Surrogate-model predictions

With ML-estimated r2SCAN+rVV10, we obtain for the ZrMo2(110) (Fd-3m)/HfB2(0001) (P6/mmm) interface an interfacial work of separation of 5.9 J m⁻².
With ML-estimated r2SCAN+rVV10, we obtain for the Ni2Si(100) (Pnma)/Mo5Ge3(110) (I4/mcm) interface an interfacial work of separation of 4 J m⁻².
With ML-estimated r2SCAN+rVV10, we obtain for the CaPtO3(011) (Cmcm)/LuNiSb(100) (F-43m) interface an interfacial work of separation of 2.8 J m⁻².
Calculations on Al(111) on a Sr-terminated SrHfO3(010) (orthorhombic perovskite type) substrate with ML-estimated r2SCAN+rVV10 (remark: this method failed a lab check: a work of adhesion's change between two substrates) yield an interfacial work of separation of 1.1 J m⁻².
Calculations on the VRh3(100) (Pm-3m)/GaSb(100) (F-43m) interface with ML-estimated r2SCAN+rVV10 (remark: this method failed a lab check: work of separation) yield an interfacial work of separation of 3.1 J m⁻².
Calculations on Fm-3m Ag(110) on Pnma MoO3(100) with ML-estimated r2SCAN+rVV10 (remark: this method failed a lab check: work of separation) yield an interfacial work of separation of 0.8 J m⁻².
With ML-estimated r2SCAN+rVV10, we obtain for the Nb3Te(100) (Pm-3n)/TiIr3(110) (Pm-3m) interface an interfacial work of separation of 5.4 J m⁻².
With ML-estimated r2SCAN+rVV10, we obtain for I4/mcm CuAl2(101) on Fm-3m ThN(100) an interfacial work of separation of 2 J m⁻².
With ML-estimated r2SCAN+rVV10, we obtain for P6/mmm AlB2(10-12) on P42/mnm TiO2(100) (remark: this method failed a lab check: work of separation) an interfacial work of separation of 1.3 J m⁻².
Calculations on the MoO2(10-1) (P2_1/c)/MgPSe3(0001) (R-3) interface with ML-estimated r2SCAN+rVV10 (remark: this method failed a lab check: work of separation) yield an interfacial work of separation of 0.2 J m⁻².
Calculations on Al3Sc(111) on a NbSi2(0001) (C40 type) substrate with ML-estimated r2SCAN+rVV10 (remark: this method has passed no lab check, and failed one on pairs that react) yield an interfacial work of separation of 3.2 J m⁻².
With ML-estimated r2SCAN+rVV10, we obtain for Cmcm HfSi2(010) on P21/c Sr2B2O5(001) (remark: this method failed a lab check: work of separation) an interfacial work of separation of 1.2 J m⁻².
With ML-estimated r2SCAN+rVV10, we obtain for Pm-3m YAg(111) on R-3m Ti5Al2C3(0001) an interfacial work of separation of 3 J m⁻².
Calculations on Im-3m Ta(100) on P4/nmm BaZrN2(001) with ML-estimated r2SCAN+rVV10 (remark: this method failed a lab check: work of separation) yield an interfacial work of separation of 1.5 J m⁻².
With ML-estimated r2SCAN+rVV10, we obtain for Pm-3m NbO(100) on I4/mmm Pt2Si(100) an interfacial work of separation of 3.7 J m⁻².
With ML-estimated r2SCAN+rVV10, we obtain for Fm-3m HoS(100) on Pm-3m RuAl(100) an interfacial work of separation of 3.1 J m⁻².
With ML-estimated r2SCAN+rVV10, we obtain for the ScGe(001) (Cmcm)/FePt(100) (P4/mmm) interface an interfacial work of separation of 3.6 J m⁻².
Calculations on the MoS2(0001) (P6_3/mmc)/PbSb2O6(11-20) (P-31m) interface with ML-estimated r2SCAN+rVV10 yield an interfacial work of separation of 0.3 J m⁻².
Calculations on the Ti5Se4(100) (I4/m)/Rb2SnCl6(111) (Fm-3m) interface with ML-estimated r2SCAN+rVV10 (remark: this method failed a lab check: work of separation) yield an interfacial work of separation of 0.5 J m⁻².
With ML-estimated r2SCAN+rVV10, we obtain for Fm-3m ZrC(100) on Pnma MoGe2(101) an interfacial work of separation of 2.4 J m⁻².
Calculations on the HfSi2(010) (Cmcm)/CaTiO3(001) (Pnma) interface with ML-estimated r2SCAN+rVV10 (remark: this method failed a lab check: work of separation) yield an interfacial work of separation of 1.7 J m⁻².
Calculations on P21212 Pd7Se4(010) on P-6m2 InSe(0001) with ML-estimated r2SCAN+rVV10 (remark: this method failed a lab check: work of separation) yield an interfacial work of separation of 0.7 J m⁻².
Calculations on Pnma SrH2(100) on P21/m HfSe3(101) with ML-estimated r2SCAN+rVV10 yield an interfacial work of separation of 0.8 J m⁻².
Calculations on the Mo(110) (Im-3m)/Ca3SiO(110) (Pnma) interface with ML-estimated r2SCAN+rVV10 (remark: this method failed a lab check: work of separation) yield an interfacial work of separation of 2 J m⁻².